# Neural-network predictions

amorphous Te87W13 oxide by ML-r²SCAN+rVV10 (remark: a learned potential made the glass) -> Young's modulus 47.2 GPa
Mg5Li (No. 191), (20-21)-oriented surface by ML-r²SCAN+rVV10 -> work function 3.71 eV
ZnBeGe2N4 (I-4), neutral N vacancy, N-rich by ML-r2SCAN -> formation energy 3.14 eV
CaHfO3/PbZrxHf1−xO3 (x = 0.75) heterojunction, strained to KNbO3 (001) by an ML model of a dielectric-dependent hybrid + SOC (remark: this method failed a lab check) -> hole barrier from the first layer into the second -1.11 eV
a-In0.39Ga0.31Sn0.16Si0.14O1.65 by ML-r²SCAN+rVV10 (remark: a learned potential made the glass) -> formation energy -2.02 eV/atom
Rh2PdIr2In18Ta (No. 65) by ML-r2SCAN -> shear modulus 39.1 GPa
Hg4Zr4C3 (No. 164) by ML-r2SCAN -> bulk modulus 113 GPa
half-Heusler GaLiSi, (110)-oriented surface by ML-r²SCAN+rVV10 -> surface energy 1.05 J/m²